Machine-learning estimates, not calculations

With ML-estimated HSE06, we obtain for the Be-on-Hf substitution adjacent to one F atom in place of a host O atom in Hf0.5Zr0.5O2 in hafnia's polar orthorhombic form, with Hf and Zr in alternate (001) planes a Fermi-level-dependent binding energy at the host's own trapped hole's level of 0.15 eV.
Calculations on a single Cu interstitial paired with one As atom in place of a host Si atom at nearest-neighbour distance in SiGe, ordered as zinc blende (the real alloy is random) with ML-predicted HSE06 yield a binding energy of the pair in charge state +2 of -0.27 eV.
With ML-estimated HSE06, we obtain for the nearest-neighbour pair of S on the O sublattice and substitutional La on the Zr site in monoclinic ZrO2 a binding energy at E_F = the conduction band's bottom of 0.31 eV.
With estimated HSE06, we obtain for In at an Al site paired with N replacing an O atom in rhombohedral LaAlO3 (space group R-3c) a charge-conserving binding energy for In_Al(0) + N_O(+1) → In_Al–N_O(+1) of 0.21 eV.
With ML-HSE06, we obtain for one B atom in place of a host Si atom and the Ag-on-Si substitution on neighbouring sites in α-quartz SiO2 (space group P3221) a complex binding energy with E_F at mid-gap of -0.16 eV.
Calculations on a single Cu interstitial as a nearest neighbour of the Ni interstitial in c-Si with estimated HSE06 yield a stabilization energy of the pair in Cu_i(+1) + Ni_i(0) → Cu_i–Ni_i(+1) of 0.12 eV.
Calculations on Li replacing a Hf atom next to an Y_Hf substitution in monoclinic HfO2 with ML-estimated HSE06 yield a binding energy (positive if they attract) (Li_Hf(+1) + Y_Hf(-1) → Li_Hf–Y_Hf(0)) of 0.95 eV.
With surrogate HSE06, we obtain for tantalum substituting for tin next to tellurium substituting for oxygen in cassiterite (SnO2) an equilibrium binding energy at mid-gap of 0.16 eV.
With estimated HSE06, we obtain for B in place of one C atom paired with substitutional Pt on the C sublattice in C (space group Fd-3m) a binding energy (positive if they attract) (between neutral defects) of 3.12 eV.
With ML-estimated HSE06, we obtain for a nearest-neighbor pair of a chromium atom at an interstitial site and calcium replacing an aluminum atom in α-Al2O3 an energy lowering upon pairing, Ca_Al(-1) + Cr_i(+1) → Ca_Al–Cr_i(0) of 0.71 eV.
With ML-estimated HSE06, we obtain for the Mg_Al-C_i complex in wurtzite AlN a pair binding energy for a Fermi level at the conduction band's bottom of -0.71 eV.
With ML-predicted HSE06, we obtain for the O_F-P_Ca complex in fluorite CaF2 a binding energy in the neutral charge state of 4.26 eV.
With ML-estimated HSE06, we obtain for the first-neighbour pair formed by Ta occupying one Ga site and a single Ga atom replacing As in cubic GaAs a binding energy (positive if they attract) (Ga_As(-1) + Ta_Ga(+1) → Ga_As–Ta_Ga(0)) of 1.66 eV.
With estimated HSE06, we obtain for the Cl_S-In_Mo complex in bulk 2H-MoS2 a binding energy when E_F lies at the conduction band's bottom of 0.81 eV.
Calculations on Al in place of one Si atom paired with Be in place of one Si atom in Si2N2O (space group Cmc21) with ML-estimated HSE06 yield a complex binding energy for total charge 0 of 0.97 eV.
With ML-predicted HSE06, we obtain for the Sr-on-Sn substitution paired with Fe occupying one Sn site at nearest-neighbour distance in litharge-type SnO a binding energy of the complex formed via Fe_Sn(0) + Sr_Sn(0) → Fe_Sn–Sr_Sn(0) of 0.15 eV.
With ML-estimated HSE06, we obtain for the Co_i-H_i complex in bulk hexagonal BN a binding energy (positive if they attract) (between neutral defects) of 4.1 eV.
With ML-predicted HSE06, we obtain for interstitial O beside As at an O site in β-Ga2O3 a binding energy (positive if they attract) (As_O(+4) + O_i(+1) → As_O–O_i(+5)) of 2.11 eV.
Calculations on the Hf_Ga-S_N complex in wurtzite GaN (space group P63mc) with estimated HSE06 yield a E_B (neutral) of -0.75 eV.
Calculations on the K_W-Mn_W complex in tungstenite (WS2) (space group P63/mmc) with ML-estimated HSE06 yield a binding energy (positive if they attract) (Fermi level at mid-gap) of 1.17 eV.
With ML-predicted HSE06, we obtain for a complex of Ge on the Ti site and K on the Ti site in anatase TiO2 a binding energy of the pair in charge state -3 of 0.24 eV.
Calculations on an empty Si lattice site and one In atom in place of a host Si atom side by side in 3C-SiC with ML-estimated HSE06 yield a complex binding energy, In_Si(-1) + v_Si(0) → In_Si–v_Si(-1) of 0.23 eV.
With ML-HSE06, we obtain for a nearest-neighbor pair of a Na atom at an interstitial site and Si replacing a Ga atom in zinc-blende GaP a binding energy with the Fermi level at the valence band's top of -0.41 eV.
Calculations on Re at a site normally held by In next to O at an interstitial site in bixbyite In2O3 with ML-estimated HSE06 yield a binding energy for E_F pinned at the conduction band's bottom of 2.1 eV.
Calculations on a nearest-neighbor pair of Zn on the Mg site and Li replacing a Mg atom in MgO (space group Fm-3m) with ML-HSE06 yield a binding energy (positive if they attract) (Li_Mg(-1) + Zn_Mg(+1) → Li_Mg–Zn_Mg(0)) of 0.58 eV.
Calculations on the 1NN complex of a single La vacancy with a single Li interstitial in hexagonal La2O3 with ML-predicted HSE06 yield an energy released by the reaction v_La(-3) + Li_i(+1) → v_La–Li_i(-2) of 1.74 eV.
Calculations on the first-neighbour pair formed by an interstitial F atom and the K interstitial in germanium with ML-predicted HSE06 yield a binding energy (positive if they attract) (F_i(-1) + K_i(+1) → F_i–K_i(0)) of 0.58 eV.
With estimated HSE06, we obtain for the As_O-Cr_i complex in tetragonal SrTiO3 a binding energy (positive if they attract) (between neutral defects) of 1.62 eV.
Calculations on a single Si atom replacing In adjacent to substitutional Ta on the Ga site in CuAu-type InGaAs2 (an ordered alloy) with ML-predicted HSE06 yield a neutral-state association energy of 0.07 eV.
With ML-HSE06, we obtain for the Se_O-Ni_i pair in wurtzite ZnO a fixed-charge binding energy (q = +1) of 0.18 eV.
With surrogate HSE06, we obtain for a Ga atom occupying a Cd site paired with Si substituting for Te in zinc-blende CdTe (space group F-43m) a binding energy of the complex formed via Ga_Cd(+1) + Si_Te(0) → Ga_Cd–Si_Te(+1) of 0.32 eV.
With ML-predicted HSE06, we obtain for the 1NN complex of O at an interstitial site with one C atom in place of a host P atom in zinc-blende InP (space group F-43m) a binding energy (positive if they attract) (C_P(-1) + O_i(0) → C_P–O_i(-1)) of 0.44 eV.